Machine-learning estimates, not calculations

We ran estimated r2SCAN on H migration by the interstitial mechanism in LaAlO3 in R-3c (rhombohedral, charge +1) and found that its migration enthalpy is 0.5 eV. When Cu migration by the interstitial mechanism in SiC in P63mc (4H, charge 0) is calculated with ML-r2SCAN, the rate-limiting migration barrier is 1.21 eV. We ran ML-estimated HSE on vanadium diffusing interstitially in zinc-blende ZnTe (q = +2) and found that its migration barrier is 1.34 eV. We ran ML-r2SCAN on interstitial Mo [0] in AlN (wurtzite) and found that its migration barrier is 2.27 eV. When mobile interstitial Sb [+1] in ZrO2 (monoclinic) is calculated with surrogate r2SCAN, the migration barrier is 2.23 eV. We ran estimated HSE06 on Hf on interstitial sites [+2] in germanium and found that its kinetic barrier to long-range diffusion is 1.53 eV. We ran ML-estimated r2SCAN on H interstitial in charge state +1 in MoS2 (bulk 2H) and found that its migration energy is 0.6 eV. We ran surrogate HSE06 on the interstitial Re atom carrying total charge +2 in orthorhombic Si2N2O and found that its kinetic barrier to long-range diffusion is 0.8 eV.